Estimates, from a fitted model

Columns: ML-estimated direct gap [eV]; ML-estimated band gap [electron volts]; ML-estimated linear thermal expansivity [10⁻⁶/K]; ML-estimated highest phonon frequency [cm-1]
Sn0.971Al0.029S is 1.32, 1.1, 15.1, 299
NbNS is 1.63, 1.4, 7.5, 675
Li3S2 is 3.81, 3.1, 24.9, 463